| compound | space group | system | functional | remark | result |
|---|---|---|---|---|---|
| orthorhombic Se3 Sn1 Zr1 | Pnma | Se_Sn center, in the growth that favours it most | ML-r²SCAN+rVV10 with HSE06 band edges | further charges may be stable | formation energy with Fermi level in mid gap 1.6 eV |
| cubic Ca2 Na2 O12 S3 | I213 | - | ML-hybrid DFT (HSE06) | - | electronic permittivity 2.3 |
| trigonal Be3 Ge7 P7 S3 | P-31m | neutral V_P center, P-rich | ML-r²SCAN+rVV10 | - | formation energy 2.3 eV |
| amorphous Zr23.3Al5Ta5O66.7 | - | - | ML-r²SCAN+rVV10 | a learned potential made the glass | Young's modulus 135 GPa |
| PbF2(111)/TlBiS2(0001) heterostructure, coincidence cell 2 | - | - | ML-r²SCAN+rVV10 with HSE06 band edges | - | valence offset (film less substrate) -3.2 eV |
| TiN contact to 3C-SiC(100) | - | - | ML-DFT (r2SCAN) | - | interface energy 2.0 J/m² |
| monoclinic Ba2 Se6 Y3 | C2/m | - | ML-r²SCAN+rVV10 | - | plasma frequency 2.6 eV |
| PtRuIn | Pbca | - | ML-HSE06+D3 | - | predicted band gap 0.0 eV |
| tetragonal N5 Sc4 Zr1 | I4/m | neutral V_N center, N-rich | ML-DFT (r2SCAN) | - | formation energy 4.4 eV |
| Fr5AuH4 | Immm | H vacancy | ML-r²SCAN+rVV10 with HSE06 band edges | further charges may be stable | transition level above valence band (+1/0) 1.6 eV |
| orthorhombic Au1 Cl4 K1 | Pma2 | - | ML-r²SCAN and r²SCAN+rVV10 | - | electronic permittivity 3.3 |
| P2Te2Se | R-3m | interstitial Cu | an ML model of the study of a defect (r²SCAN+rVV10, against HSE06's band edges) | further charges may be stable | defect's formation energy in mid-gap, under the growth that favours it 0.8 eV |
| CdSTe (93.75% Te)/CdMgTe (50% Cd), strained to CdTe (001) | - | - | ML-HSE06 + spin-orbit coupling | this method failed a lab check | hole barrier from the first layer into the second 0.3 eV |
| trigonal Ba1 F2 O6 S2 | P-3m1 | - | ML-DFT (r2SCAN) | - | predicted band gap 6.4 eV |
| amorphous Hf31.5Ti5.1O43.7N19.7 | - | - | ML-r²SCAN with HSE06's shift | a learned potential made the glass; this method failed a lab check | predicted Tauc gap 3.3 eV |
| Zr3Sc2Pd6Rh6 | P-6m2 | (10-12) surface | ML-RPBE | - | adsorption energy of OH by RPBE -1.3 eV |
| rhombohedral Ca1 Cu1 O6 Ti2 | R3 | neutral V_O center, O-rich | ML-DFT (r2SCAN) | - | formation energy 3.4 eV |
| orthorhombic Co1 Eu3 O6 | Cmc21 | - | ML-DFT (r2SCAN) | - | electronic permittivity 5.3 |
| tungsten in aluminum at 900 K | - | - | ML-DFT (r2SCAN) | - | free energy of segregation to grain boundaries -0.3 eV |
| orthorhombic Na4 O5 W1 | Ima2 | Nb_W center | ML-r²SCAN with HSE06 band edges | further charges may be stable | transition level above valence band (0/-1) 1.7 eV |
| Po12O23 | Cm | - | ML-DFT (r2SCAN) | - | bulk modulus 61 GPa |
| Ca12Fe8Cl7O20F | I4/mmm | - | ML-r²SCAN+U | - | formation energy -2.6 eV/atom |
| monoclinic Hf5 N2 Zr3 | C2/m | - | ML-DFT (r2SCAN) | - | shear modulus 72 GPa |
| triclinic Hf4 N1 Na3 O51 Ta10 Ti9 | P1 | - | ML-DFT (r2SCAN) | - | bulk modulus 149 GPa |
| LaGaO3/PbTiO3 on K0.5Na0.5Ta0.75Nb0.25O3(001) | - | - | an ML model of a dielectric-dependent hybrid + spin-orbit coupling | this method failed a lab check | electron barrier from the first layer into the second -2.1 eV |
| KNbO3/BiAl0.25Sc0.75O3, strained to KNbO3 (001) | - | - | an ML model of a dielectric-dependent hybrid + spin-orbit coupling | this method failed a lab check | hole barrier from the first layer into the second -0.7 eV |
| monoclinic Ca1 Cd1 Cu2 S3 Se1 | Cm | (20-1) facet | ML-r²SCAN+rVV10 | - | surface energy 0.6 J/m2 |
| trigonal B6 Ga3 Np2 Si6 Tc20 | P-3m1 | - | ML-DFT (r2SCAN) | - | mean linear thermal expansion at 300 K 7 ppm/K |
| HgCd2O2Cl2 | C2/m | at 300 K | ML-DFT (r2SCAN) | - | isotopically pure lattice thermal conductivity 2.2 W/(m K) |
| monolayer ZrNCl on Ag(111) | - | - | ML-r²SCAN+rVV10 with HSE06 band edges | this method failed a lab check | electron barrier 0.1 eV |
| orthorhombic As2 In1 Rb1 Zn1 | Pnma | (100) facet | ML-r²SCAN+rVV10 | - | ionization energy 3.2 eV |
| hexagonal Ga2 La1 Ni4 Zr1 | P-6m2 | - | ML-DFT (r2SCAN) | - | bulk modulus 118 GPa |